Calculated results with some random noise added

approximate HSE06 gives a defect pair of gallium-site titanium and oxygen-site fluorine in beta-gallium oxide (C2/m) a binding energy of the complex (positive if bound) for Fermi level at the conduction band minimum of 0.17 eV.

approximate r2SCAN predicts that H migration by the interstitial mechanism in TiO2 (P42/mnm) (rutile, charge +1) (remark: The test that the top is a first-order saddle didn't settle) has a migration energy barrier along the [0 0 1] direction of 0.53 eV.

approximate HSE06 predicts that Y on Al's site next to Zr on Al's site in alpha-Al2O3 (R-3c) has a (+1/0) defect level above the top of the valence band of 5.72 eV.

approximate HSE06 predicts that Na on Cu's site next to a vacancy of O in Cu2O (Pn-3m) has a binding energy of the complex (positive if bound) for Fermi level at the valence band maximum of -0.21 eV.

approximate HSE06 predicts that a defect pair of gallium-site indium and gallium-site cadmium in hexagonal gallium nitride has a binding energy of the complex (positive if bound) for neutral pair from neutral constituents of 0.2 eV.

approximate HSE06 gives a defect pair of silicon-site germanium and oxygen-site carbon in low quartz (silica) (remark: C_O–Ge_Si can rearrange into a lower defect) a (0/-1) defect level above the top of the valence band of 4.74 eV.

approximate HSE06 predicts that Al on Si's site next to B on Si's site in β-Si3N4 (P63/m) (remark: the host may rearrange around Al_Si–B_Si(+1)) has a (+1/0) defect level above the top of the valence band of 0.19 eV.

approximate HSE06 gives a defect pair of carbon-site sulfur and carbon-site sulfur in 4H-silicon carbide (remark: S_C–S_C(+4) may not be converged) a binding energy of the complex (positive if bound) for Fermi level in the middle of the gap of -1.77 eV.

approximate r2SCAN gives In migration by the vacancy mechanism in HfO2 (Pca21) (polar orthorhombic, on Hf's site, paired with a vacancy of Hf, charge -5) (remark: The guest and the vacancy have formal charges of one sign, so they may repel, and be kept together only by the definition; The r2SCAN search in 96 sites also met a path whose top is at only about 2.2 eV) an energy barrier for migration within the (0 1 0) plane of 2.59 eV.

approximate HSE06 gives N on O's site next to Nb on Zr's site in monoclinic ZrO2 (P21/c) a (+3/0) defect level above the top of the valence band of 2.09 eV.

approximate HSE06 predicts that the arsenic–vacancy pair (E center) in diamond-cubic germanium (Fd-3m) has a (0/-1) defect level above the top of the valence band of -0.1 eV.

approximate r2SCAN gives zirconium-vacancy-assisted migration of zirconium-site copper in rock-salt zirconium nitride (Fm-3m) a 3D migration barrier of 3.04 eV.

approximate HSE06 predicts that interstitial potassium (K_{i}) diffusion in bulk 2H-tungsten disulfide (P6_3/mmc) (singly positive) (remark: r2SCAN's barrier changed by -0.36 eV from the smaller supercell to the larger, so it may not be converged in the cell's size) has an energy barrier for migration within the (0 0 1) plane of 1.51 eV.

approximate HSE06 predicts that a defect pair of nickel at an interstitial site and a substitutional nitrogen impurity in silicon-I (remark: the host may rearrange around N_Si–Ni_i(-1)) has a binding energy of the complex (positive if bound) for (N_{Si}–Ni_{i}) (q = -1) formed from N_{Si} (q = -1) + Ni_{i} (q = 0) of 1.11 eV.

approximate r2SCAN gives Sn migration by the vacancy mechanism in In2O3 (Ia-3) (bixbyite, on In's site, paired with a vacancy of In, charge -2) a 3D migration barrier of 2.66 eV.

approximate HSE06 predicts that a defect pair of tin-site potassium and tin-site indium in tetragonal tin monoxide has a (0/-2) defect level above the top of the valence band of -0.05 eV.

approximate r2SCAN predicts that oxygen-vacancy-assisted migration of oxygen-site chlorine in rhombohedral lanthanum aluminate (R-3c) (triply positive) (remark: The guest and the vacancy have formal charges of one sign, so they may repel, and be kept together only by the definition) has a 3D migration barrier of 1.09 eV.

approximate HSE06 gives Al on Hf's site next to Sc on Hf's site in HfZrO4 (Pc) (an ordered alloy) (remark: the host may rearrange around Al_Hf–Sc_Hf(0)) a binding energy of the complex (positive if bound) for (Al_{Hf}–Sc_{Hf}) (q = 0) formed from Al_{Hf} (q = 0) + Sc_{Hf} (q = 0) of 1.46 eV.

approximate HSE06 gives C on B's site next to a vacancy of B in h-BN (P63/mmc) a (-1/-2) defect level above the top of the valence band of 4.15 eV.

approximate HSE06 gives a defect pair of an oxygen vacancy defect and hafnium-site titanium in zircon-type hafnium silicate a (+2/+1) defect level above the top of the valence band of 2.97 eV.

approximate HSE06 gives La on Zr's site next to a vacancy of O in ZrSiO4 (I41/amd) a binding energy of the complex (positive if bound) for (La_{Zr}–Vac_{O}) (q = -2) formed from La_{Zr} (q = -1) + Vac_{O} (q = -1) of 0.31 eV.

approximate HSE06 predicts that a defect pair of hydrogen at an interstitial site and an oxygen vacancy defect in Si2N2O (disilicon dinitride oxide) (Cmc2_1) (remark: v_O–H_i(+3) is lower with its parts further apart) has a binding energy of the complex (positive if bound) for Fermi level at the valence band maximum of -1.92 eV.

approximate HSE06 gives a magnesium-vacancy complex in C (carbon) (Fd-3m) a (-1/-2) defect level above the top of the valence band of 2.95 eV.

approximate HSE06 predicts that a defect pair of aluminum-site zinc and aluminum-site silicon in 2H-aluminum nitride has a binding energy of the complex (positive if bound) for (Si_{Al}–Zn_{Al}) (q = 0) formed from Si_{Al} (q = +1) + Zn_{Al} (q = -1) of 0.74 eV.